Properties predicted by machine learning for real and hypothetical materials (not calculations).

At the ML-r²SCAN+U level, the lithium manganese vanadium oxide Li$_{10}$MnVO$_{7}$ [#156] (remark: without LO-TO splitting) shows a highest-frequency Γ mode without LO–TO splitting of 700 cm⁻¹. At the ML-r²SCAN+U level, the aluminum fluoride AlF$_{3}$ [#146] (remark: without LO-TO splitting) shows a highest-frequency Γ mode without LO–TO splitting of 684 cm⁻¹. At the ML-r2SCAN level, the barium platinum hafnium oxide Ba$_{8}$PtHf$_{7}$O$_{24}$ [#164] (remark: without LO-TO splitting) shows a highest-frequency Γ mode without LO–TO splitting of 819 cm⁻¹. According to ML-r²SCAN+U, MgNiGeS$_{4}$ [#2] (remark: without LO-TO splitting) has a highest-frequency Γ mode without LO–TO splitting of 415 cm⁻¹. At the ML-r2SCAN level, the calcium chromium oxide Ca$_{3}$CrO$_{4}$ [#47] (remark: without LO-TO splitting) shows a highest-frequency Γ mode without LO–TO splitting of 544 cm⁻¹. According to ML-HSE06, MnAs3O8 [P-3] (remark: without LO-TO splitting) has a highest-frequency Γ mode without LO–TO splitting of 954 cm⁻¹. At the ML-r²SCAN+U level, the neodymium bismuth chromium oxide Nd$_{8}$BiCr$_{7}$O$_{24}$ [#2] (remark: without LO-TO splitting) shows a highest-frequency Γ mode without LO–TO splitting of 691 cm⁻¹. According to ML-r2SCAN, NdSc(BO3)2 [R-3] (remark: without LO-TO splitting) has a highest-frequency Γ mode without LO–TO splitting of 1249 cm⁻¹.